Estimates, from a fitted model

For each compound: ML-estimated band gap [eV]; ML-estimated Debye temperature [K]; ML-estimated static dielectric constant
Bi3AlO6 | 3.05 290 41.5
Ce0.69Mn7.31O12 | 1.28 520 18.1
BaNiSO | 1.03 281 18.7
VFeSe | 0.21 341 20.3
EuAl3CuS7 | 1.83 318 10.9
Y2.7Au0.3GaS6 | 2.36 307 13.9
Tb4Ti(TeO)4 | 0.15 231 27.0
Ag2BaSiS4 | 2.40 223 11.1
In2SnS3 | 1.19 220 27.1
Ba1.2Sr0.8IrO4 (I4/mmm, No. 139) | 0.27 351 19.4
Cs4VP2S9 (Pna21) | 1.88 162 7.9
Nd3GaSe6 | 1.80 236 17.0
ZnNiSF | 1.59 320 15.3
RbAg3B2O5 | 2.65 231 8.4
Ba2GaNbO6 | 3.68 460 26.9
MnBi0.08Sb1.92Se4 | 0.52 164 39.5
BiCuON | 0.93 242 32.7
Fe4ScB3O10 | 2.89 523 10.4
Cd2As0.9Sb1.1S5 | 1.96 209 29.5
Sr0.12Ba2.88AlAs3 | 1.04 211 17.6
Y2ZnSnO5 (Immm) | 3.12 381 18.2
NaYTe2 | 2.29 206 13.7
Er0.91Lu0.09VO4 | 3.74 420 10.9
Cu2IF3 | 2.16 217 6.3
Zn3AgPS6 | 2.86 292 9.2
Bi0.46Sb1.54Se2.72S0.28 | 0.99 176 98
Ca2NBr0.56I0.44 | 2.94 333 12.3
DyCrTe3 | 0.05 206 19.1
Rb2Gd4Na4S9 | 3.27 260 12.5
Gd2La4W4O21 | 4.07 350 19.0
Y0.05Er1.95O2SiN2 | 4.11 424 12.4
Ga1.86Cu0.14S2.7 | 2.59 307 9.6